| crystal | space group | functional | estimated band-gap energy [eV] |
|---|---|---|---|
| Na5PaCu6S8 | Pca21, #29 | ML-HSE06 | 1.91 |
| Ni5Cr2O8 | Immm | ML-HSE06 | 3.92 |
| CsRbKBr3 | P21/m | ML-HSE06 | 5.34 |
| C13H11FP2O7 | P-1, #2 | ML-HSE06 | 4.28 |